Task: estimate the ML-r²SCAN result for Mn1 Mo3 Zr2 (R-3m).
Answer: elastic shear modulus 65 GPa

Task: estimate the ML-r²SCAN+U result for C1 Fe2 O5 (Cmcm).
Answer: hole effective mass mh* 2.49 m0

Q: What does ML-r²SCAN+rVV10 give for P-3m1 La2O3(0001) on Pm-3m RbCaF3(110), fit 3 (remark: this method failed a lab check)?
A: The work of separation is 1.12 J m-2.

Task: estimate the ML-r²SCAN on a learned potential's paths result for B diffusing interstitially in B1 Be2 Cu1 S4 (Pmn21) (ion charge: 2, path: the easiest).
Answer: migration energy 0.83 eV

Task: estimate the ML-r²SCAN result for As10 B2 Ca1 Rb2 S20 (Ima2) (remark: without LO-TO splitting).
Answer: highest Γ-point phonon frequency 778 cm^-1

Task: estimate the ML-HSE06 result for the Mn_Rh defect in Rh2 Se4 Zn1 (Fd-3m) (remark: further charges may be stable).
Answer: (+/0) charge transition level above the VBM 0.23 eV

Q: What does ML-r²SCAN give for the N1 Ti1 V1 (01-12) surface (P3m1)?
A: The γ_surf is 2.44 J m-2.

Q: What does ML-r²SCAN with HSE06 band edges give for Mn on Ni's site in BaNi2Te2Rh2O14 (P2/m) (remark: further charges may be stable)?
A: The (0/-) charge transition level above the VBM is 1.47 eV.